Learned estimates of DFT results for materials that may not exist (not calculations).

glassy Ge0.69Ba0.18Si0.13O1.82 by ML-r2SCAN+rVV10 (remark: a learned potential made the glass) → ρ 4.15 g/cm3
amorphous Sn47Zn23Hf21Al9 oxide by ML-r2SCAN+rVV10 (remark: a learned potential made the glass) → ρ 6.87 g/cm3
glassy P0.5Si0.5O2.25 by ML-r2SCAN+rVV10 (remark: a learned potential made the glass) → ρ 2.40 g/cm3
amorphous Ta64Al19Li10Y7 oxide by ML-r2SCAN+rVV10 (remark: a learned potential made the glass) → ρ 6.65 g/cm3
non-crystalline La-doped SiO2 (10 cation % La) by ML-r2SCAN+rVV10 (remark: a learned potential made the glass) → ρ 2.67 g/cm3
glassy Zr0.62Mg0.27La0.11O1.68 by ML-r2SCAN+rVV10 (remark: a learned potential made the glass) → ρ 5.13 g/cm3
amorphous Al49Ta22Si16Hf13 oxide by ML-r2SCAN+rVV10 (remark: a learned potential made the glass) → ρ 5.21 g/cm3
glassy B0.35S0.34Se0.24Sb0.07 by ML-r2SCAN+rVV10 (remark: a learned potential made the glass) → ρ 3.11 g/cm3
amorphous Si49Hf33P18 oxide by ML-r2SCAN+rVV10 (remark: a learned potential made the glass) → ρ 4.20 g/cm3
amorphous Zn36Ga33Cd31 oxide by ML-r2SCAN+rVV10 (remark: a learned potential made the glass) → ρ 5.81 g/cm3
glassy B0.9Al0.1Ox by ML-r2SCAN+rVV10 (remark: a learned potential made the glass) → ρ 2.05 g/cm3
glassy Zr0.51W0.39Lu0.05Ti0.05O2.36 by ML-r2SCAN+rVV10 (remark: a learned potential made the glass) → ρ 5.80 g/cm3
amorphous Si64B36 oxynitride with 37% N by ML-r2SCAN+rVV10 (remark: a learned potential made the glass) → ρ 2.32 g/cm3
glassy Si0.68Al0.28Ca0.04O1.82 by ML-r2SCAN+rVV10 (remark: a learned potential made the glass) → ρ 2.40 g/cm3
glassy Ti0.76Ca0.12Ta0.12O1.94 by ML-r2SCAN+rVV10 (remark: a learned potential made the glass) → ρ 4.47 g/cm3
amorphous La74Nb14Zr12 oxide by ML-r2SCAN+rVV10 (remark: a learned potential made the glass) → ρ 6.00 g/cm3
glassy Ge0.62S0.25Si0.13 by ML-r2SCAN+rVV10 (remark: a learned potential made the glass) → ρ 4.08 g/cm3
glassy Te0.57Sb0.27Al0.08Se0.08 by ML-r2SCAN+rVV10 (remark: a learned potential made the glass) → ρ 5.52 g/cm3
amorphous Sb67Ge4S29 by ML-r2SCAN+rVV10 (remark: a learned potential made the glass) → ρ 5.25 g/cm3
glassy Al0.53Hf0.38La0.09O1.69 by ML-r2SCAN+rVV10 (remark: a learned potential made the glass) → ρ 6.28 g/cm3
glassy Se0.87Ag0.13 by ML-r2SCAN+rVV10 (remark: a learned potential made the glass) → ρ 5.00 g/cm3
glassy Se0.56Te0.37Ge0.07 by ML-r2SCAN+rVV10 (remark: a learned potential made the glass) → ρ 4.91 g/cm3
glassy Te0.5Se0.26Si0.15Sb0.09 by ML-r2SCAN+rVV10 (remark: a learned potential made the glass) → ρ 4.80 g/cm3
amorphous Sb72Al28 oxynitride with 66% N by ML-r2SCAN+rVV10 (remark: a learned potential made the glass) → ρ 5.36 g/cm3